These calculated values have been blurred a little, so none is exact

approximate HSE06 gives Mg on the Hf sublattice directly beside C at a site normally held by O in polar orthorhombic HfO2 (remark: C_O–Mg_Hf(-2) has rearranged away from the named sites; the host may rearrange around C_O–Mg_Hf(-2)) a -1/-2 level relative to the VBM of 4.06 eV.